Estimates, from a fitted model

For each compound: ML-estimated direct band gap [electronvolts]; ML-estimated ΔH_f [eV atom⁻¹]
cesium strontium iodide (CsSrI3) is 4.98, -1.92
Ag1 Cs3 O8 Sb4 is 2.94, -1.51
Co3 Gd2 O23 Si1 Tl9 is 1.65, -1.55
zinc aluminum iron oxide (ZnAl0.32Fe1.68O4) is 2.48, -1.95
sodium lithium aluminum arsenide (Na2LiAlAs2) is 2.08, -0.71
CaCu0.4375Ag1.3125P2 is 1.28, -0.58
ordered Zn0.4Cd0.6Se0.2S0.8 is 2.71, -0.85
lithium zirconium sulfide (Li2ZrS3) is 2.65, -1.73